- Al$_3$Co$_9$Rh$_4$Si$_7$ (I4mm, No. 107): ML-r2SCAN meta-GGA universal anisotropy 0.107